* amorphous Ta62Si24Pb14 oxide: ML-r2SCAN+rVV10 (remark: a learned potential made the glass) formation energy per atom -2.88 eV per atom
* amorphous 40.6TeO2–34.4PbO–20.8TiO2–4.2Al2O3 (mol%): ML-r2SCAN+rVV10 (remark: a learned potential made the glass) formation energy per atom -1.81 eV per atom